# Output of a DFT surrogate (not first-principles results)

ML-HSE run on cubic Li3UN3 (Pm-3m, #221) finished: predicted band gap = 1.8 eV
ML-r²SCAN run on Ce4NbN5 (C2/m), (101) surface finished: work function = 1.9 eV
ML-r²SCAN run on cubic Mn (Im-3m, #229), isolated Sc impurity finished: heat of solution from its element = 0.1 eV
ML-G0W0 with spin-orbit coupling run on rhombohedral Zn3BeS4 (R3m, #160) finished: predicted band gap = 4.3 eV
ML-HSE06, on the structure from r2SCANh run on Rb3V5O14 (P31m) finished: electronic permittivity in HSE06 = 3.7
ML-r2SCAN+rVV10 run on YAs4AuS10 (P6322), (11-22) surface, from the bulk band edges finished: ionization energy = 5.9 eV
ML-r²SCAN run on orthorhombic Sr4CuPdAu2 (Pmm2, #25) finished: plasma frequency = 3.8 eV
ML-r2SCAN with HSE06 band edges run on Mo5Si3/Ge(100) Schottky contact (remark: this method failed a lab check) finished: electron barrier = 0.6 eV